# Learned estimates of DFT results for real and hypothetical materials

Q: What does ML-r²SCAN+U give for InMoO$_{4}$ (C2/c) (at T = 300 K)?
A: The lattice thermal conductivity κ$_{L}$ is 4.7 W/mK.